Machine-learned estimates follow: all values approximate what the named method would give, and none is a calculation or measurement. Some random noise has been added.

The pairwise binding energy that ML-predicted HSE06 assigns to an interstitial Ta atom adjacent to Na at a site normally held by B in cubic BN (remark: all defects neutral) is 7.52 eV.
With exchange and correlation described by ML-predicted HSE06, the association energy (energy released on pairing, with all species neutral) for the nearest-neighbour configuration of interstitial Mn and an interstitial Pt atom in InGaZnO4 is about 1.4 eV.
The ML-predicted HSE06 complex binding energy (sum of the two neutral formation energies minus that of the neutral pair) for the O vacancy and Mo at an interstitial site in adjacent positions in the wurtzite BeO lattice is about 2.86 eV.
For the pair binding energy (neutral charge states, negative if unbound) of Br at a site normally held by O with a single P atom replacing Sn as its nearest neighbour in rutile SnO2, ML-predicted HSE06 yields 1.56 eV.
ML-predicted HSE06 complex binding energy (sum of the two neutral formation energies minus that of the neutral pair) for bulk 2H-WS2 containing the Fe interstitial and the Li-on-W substitution as nearest neighbours: 2.13 eV.
When the Sb_Al substitutional defect and substitutional Fe on the Al site side by side in AlN is treated with ML-predicted HSE06, the complex binding energy (sum of the two neutral formation energies minus that of the neutral pair) is 1.0 eV.
[ML-predicted HSE06] The pair binding energy (energy of the isolated neutral defects minus that of the neutral pair) for one Al atom in an interstitial position as a nearest neighbour of interstitial H in hexagonal La2O3 is 1.7 eV.
